A fitted model's guesses (not first-principles results):

[ML-r2SCAN meta-GGA] orthorhombic intermetallic HfZr2Ru in Imm2, no. 44: spectral reflectance R(λ) at 550 nm = 57 %
[ML-r2SCAN meta-GGA] rhombohedral YAsO3 in R3m, no. 160: maximum thickness-mode electromechanical coupling coefficient k_t² = 3.7 %